Calculated results with some random noise added

Task: estimate the approximate HSE06 result for B on C's site next to B on C's site in 4H-SiC.
Answer: ε(0/-1) measured down from the conduction band edge 2.27 eV

Task: estimate the approximate HSE06 result for F replacing a S atom beside C in place of one S atom in bulk 2H-MoS2.
Answer: CBM-referenced depth of ε(-1/-2) 0.3 eV

Q: What does approximate HSE06 give for the 1NN complex of one H atom in an interstitial position with a single Al atom replacing Zn in sphalerite (ZnS)?
A: The CBM-referenced depth of ε(+2/0) is 2.36 eV.

Q: What does approximate HSE06 give for interstitial O in HfZrO4 in Pc (an ordered alloy)?
A: The depth of the 0/-2 level below the CBM is 3.32 eV.

Q: What does approximate HSE06 give for C at an O site in alpha-Al2O3 in R-3c (remark: C_O(+4) may not be converged)?
A: The charge transition level (+4/+3) below the conduction band minimum is 5.96 eV.